monoclinic AgCuAl2Te2O2 (space group C2, #5) by ML-r²SCAN+rVV10 and r²SCAN → polaronic binding energy of a hole 40 meV
monoclinic SrMgGe2O6 (space group C2/c, #15) by ML-r²SCAN → polaronic binding energy of a hole 360 meV
orthorhombic HgZnTe2 (space group Pmc2_1, #26) by ML-r²SCAN → polaronic binding energy of a hole 10.0 meV
Sb2Te3 (space group P-43m) by ML-r²SCAN+rVV10 and r²SCAN → polaronic binding energy of a hole 4.3 meV
triclinic BaNaPPd2Se5 (space group P-1, #2) by ML-r²SCAN → polaronic binding energy of a hole 34 meV
Na3Ca3AlN4 (space group P63mc) by ML-r²SCAN → polaronic binding energy of a hole 201 meV
orthorhombic NaCuIn2Te2Se2 (space group Cmmm, #65) by ML-r²SCAN+rVV10 and r²SCAN → polaronic binding energy of a hole 20.0 meV
tetragonal Mg4SnSi (space group P4/mmm, #123) by ML-r²SCAN → polaronic binding energy of a hole 9.7 meV